HAlO2 [R-3m] was studied in ML-r2SCAN meta-GGA, where its Fröhlich α (electrons) equals 1.66.
Within ML-r2SCAN meta-GGA, MgIn2(BO3)2 [P-1] (calculated at 300 K) is found to have a lattice thermal diffusivity α_L of 1.77 mm²/s.
A (100)-oriented surface of AgZnBSe3 [Pna2_1] (from the bulk band edges) was studied in ML-HSE06 hybrid DFT, where its EA equals 3.57 eV.
Sr2CuBaO3Se [P-1] was studied in ML-r2SCAN meta-GGA, where its ⟨ω_ph⟩ equals 211 cm-1.
Within ML-r²SCAN+rVV10, PbPtSe3 [Ama2] is found to have a Fermi-surface rms average of v_F of 3.50 ×10⁵ m/s.
Within ML-r2SCAN meta-GGA, CaGaIn6 [P4/mmm] is found to have an optical absorption per unit volume of a small spherical particle in water between 700 and 1350 nm of 1.56 μm²/μm³.
MgCrB4 [P6/mmm] was studied in ML-r2SCAN meta-GGA, where its ε″ (interband, 1.25 eV) equals 20.4.
CsAgPuTe3 [Cc] was studied in ML-r²SCAN+rVV10 shifted to the HSE06 gap, where its absorption threshold for vertical transitions at α = 1 μm⁻¹ equals 0.68 eV.